Rough figures, taken from calculations and perturbed at random

Crystal  Symmetry  Case  Method  Remark  Result
α-Al2O3  R-3c  oxygen–aluminum divacancy  approximate hybrid DFT (HSE06)  -  (0/-) acceptor level above the valence band 1.66 eV
rutile TiO2  -  Mg atom occupying a Ti lattice site adjacent to a Mg atom occupying a Ti lattice site  approximate hybrid DFT (HSE06)  sensitive to the host's soft mode; the host may rearrange around Mg_Ti–Mg_Ti(0)  E_b (positive means attraction) for (Mg_Ti-Mg_Ti)[0] formed from Mg_Ti[0] + Mg_Ti[0] 1.32 eV
cubic ZnTe  -  vacancy on the Zn sublattice adjacent to a P atom occupying a Te lattice site  approximate hybrid DFT (HSE06)  P_Te–v_Zn can rearrange into a lower defect  E_b (positive means attraction) for (P_Te-V_Zn)[2-] formed from P_Te[-] + V_Zn[-] 0.21 eV
ordered ferroelectric HfZrO4  -  diffusion of interstitial Cu, q=+1  approximate DFT (r2SCAN)  -  migration barrier E_m in the [1 0 0] direction 0.81 eV
wurtzite GaN  -  diffusion of interstitial Al, q=+1  approximate hybrid DFT (HSE06)  -  migration energy barrier E_m parallel to the (0 0 1) plane 1 eV
o-HfO2  Pca21  interstitial H adjacent to an Al atom occupying a Hf lattice site  approximate hybrid DFT (HSE06)  -  E_b (positive means attraction) for (Al_Hf-H_i)[+] formed from Al_Hf[0] + H_i[+] 0.14 eV
zinc-blende GaAs  F-43m  interstitial H adjacent to an As-on-Ga antisite defect  approximate hybrid DFT (HSE06)  -  E_b (positive means attraction) for E_F at the CBM 1.06 eV
2H-MoS2  -  vacancy on the Mo sublattice adjacent to a P atom occupying a S lattice site  approximate hybrid DFT (HSE06)  P_S–v_Mo(-1) can rearrange into a lower defect; P_S–v_Mo can rearrange into a lower defect  (-/2-) double acceptor level above the valence band 0.65 eV
quartz (SiO2)  P3221  Ga atom occupying a Si lattice site adjacent to a C atom occupying a Si lattice site  approximate hybrid DFT (HSE06)  the host may rearrange around C_Si–Ga_Si(+1)  E_b (positive means attraction) for (C_Si-Ga_Si)[+] formed from C_Si[+] + Ga_Si[0] 0.8 eV
hcp Ru  -  vacancy-assisted diffusion of substitutional Re on Ru sites  approximate DFT (r2SCAN)  -  3D migration energy barrier E_m 2.17 eV
GaSb-I  -  Ga-on-Sb antisite defect adjacent to a Ga-on-Sb antisite defect  approximate hybrid DFT (HSE06)  at or just beyond a band edge in HSE06  (3-/4-) transition level below the conduction band 0.2 eV
rock-salt MgO  -  diffusion of interstitial Zr, q=+2, unpaired electrons: 2  approximate hybrid DFT (HSE06)  In r2SCAN a form with the displaced host atom further from the guest, or the host further rearranged, lies up to 0.6 eV below the lowest compact form; If the spin changes on the way, to 0 unpaired electrons, the barrier in r2SCAN could be as low as 0.55 eV; If the spin changes on the way, to 0 unpaired electrons, the barrier in HSE06 could be as low as 0.45 eV  3D migration energy barrier E_m 1.62 eV
fcc Pt  -  vacancy-assisted diffusion of substitutional Zr on Pt sites  approximate DFT (r2SCAN)  -  3D migration energy barrier E_m 0.95 eV
h-BN  -  vacancy on the B sublattice adjacent to a Si atom occupying a B lattice site  approximate hybrid DFT (HSE06)  -  (-/2-) double acceptor level above the valence band 3.29 eV
cuprite Cu2O  -  diffusion of interstitial Ni, q=+1, unpaired electrons: 1  approximate hybrid DFT (HSE06)  -  3D migration energy barrier E_m 0.81 eV
3C-GaP  -  O atom occupying a P lattice site adjacent to a Cd atom occupying a Ga lattice site  approximate hybrid DFT (HSE06)  -  (0/2-) transition level below the conduction band 0.5 eV